Estimates for ideal, clean interfaces

CaCrO4(110) covered by Bi(0001) by ML-r2SCAN+rVV10 (remark: this method failed a lab check: work of separation) → work of separation W_sep 0.31 J m⁻²
NbAs(001) covered by Hf5Te4(100) by ML-r2SCAN+rVV10 → work of separation W_sep 2.01 J m⁻²
Fm-3m LaSe(100) on Pnma YCuS2(100) by ML-r2SCAN+rVV10 (remark: this method failed a lab check: work of separation) → work of separation W_sep 0.78 J m⁻²
ScTe(10-13) covered by CuAu(110) by ML-r2SCAN+rVV10 → work of separation W_sep 2.2 J m⁻²
KBr(110) covered by LuPO4(100) by ML-r2SCAN+rVV10 → work of separation W_sep 0.46 J m⁻²
cubic CdSe(110) covered by rhombohedral LaAlO3(11-20) by ML-r2SCAN+rVV10 → work of separation W_sep 0.78 J m⁻²
YSe(100) covered by AuSn(10-10) by ML-r2SCAN+rVV10 → work of separation W_sep 1.05 J m⁻²
P-3m1 Sc2C(0001) on I-42d MgGeP2(100) by ML-r2SCAN+rVV10 (remark: this method failed a lab check: work of separation) → work of separation W_sep 2.63 J m⁻²
BaF2(111) covered by HoHg(111) by ML-r2SCAN+rVV10 (remark: this method failed a lab check: work of separation) → work of separation W_sep 0.89 J m⁻²
Sn(110) covered by ThRh3(100) by ML-r2SCAN+rVV10 → work of separation W_sep 3.91 J m⁻²
Zr5Te4(100) covered by MnPt(110) by ML-r2SCAN+rVV10 → work of separation W_sep 1.74 J m⁻²
In(101) covered by LiPd(0001) by ML-r2SCAN+rVV10 → work of separation W_sep 2.28 J m⁻²
Ta(111) covered by Cu2SnTe3(101) by ML-r2SCAN+rVV10 → work of separation W_sep 3.32 J m⁻²
LiF(100) covered by YGa2(10-11) by ML-r2SCAN+rVV10 (remark: this method failed a lab check: work of separation) → work of separation W_sep 0.55 J m⁻²
YF3(010) covered by RuSb2(110) by ML-r2SCAN+rVV10 → work of separation W_sep 0.32 J m⁻²
PtSi(011) covered by Na(100) by ML-r2SCAN+rVV10 → work of separation W_sep 1.55 J m⁻²
Fm-3m Co2MnSn(100) on Fm-3m Ir(111) by ML-r2SCAN+rVV10 → work of separation W_sep 5.01 J m⁻²
LaGa2(0001) covered by In(101) by ML-r2SCAN+rVV10 → work of separation W_sep 2 J m⁻²
CaMg2Bi2(10-11) covered by Ti2InN(10-10) by ML-r2SCAN+rVV10 (remark: this method failed a lab check: work of separation) → work of separation W_sep 0.65 J m⁻²
B6P(0001) covered by Ti(10-11) by ML-r2SCAN+rVV10 (remark: this method failed a lab check: work of separation) → work of separation W_sep 5.34 J m⁻²
BaSiF6(11-20) covered by FeCo(110) by ML-r2SCAN+rVV10 (remark: this method failed a lab check: work of separation) → work of separation W_sep 0.48 J m⁻²
HfC(001) covered by Ca(111) by ML-r2SCAN+rVV10 (remark: this method has passed no lab check, and failed one on pairs that react) → work of separation W_sep 1.7 J m⁻²
Pm-3m PdCu3(111) on P63/mmc Ti2AlN(0001) by ML-r2SCAN+rVV10 → work of separation W_sep 4.53 J m⁻²
I4/mmm Ba2PbO4(001) on P42/mnm TiO2(100) by ML-r2SCAN+rVV10 → work of separation W_sep 0.46 J m⁻²
NaF(100) covered by YPt3(100) by ML-r2SCAN+rVV10 (remark: this method failed a lab check: work of separation) → work of separation W_sep 0.56 J m⁻²
MnAl(201) covered by W2C(111) by ML-r2SCAN+rVV10 → work of separation W_sep 3.98 J m⁻²
hexagonal ZnS(0001)A covered by SrCl2(111) by ML-r2SCAN+rVV10 → work of separation W_sep 0.48 J m⁻²
Ta2B(101) covered by ScPd3(100) by ML-r2SCAN+rVV10 → work of separation W_sep 4.21 J m⁻²
SiS2(010) covered by In(101) by ML-r2SCAN+rVV10 (remark: this method failed a lab check: work of separation) → work of separation W_sep 0.21 J m⁻²
Ca(111) covered by AlB2-type YSi2(10-10) by ML-r2SCAN+rVV10 → work of separation W_sep 1.8 J m⁻²
WSi2(110) covered by Ca(111) by ML-r2SCAN+rVV10 (remark: this method has passed no lab check, and failed one on pairs that react) → work of separation W_sep 2.17 J m⁻²
Ba3V2O8(0001) covered by hexagonal NbN(10-10) by ML-r2SCAN+rVV10 (remark: this method failed a lab check: work of separation) → work of separation W_sep 0.48 J m⁻²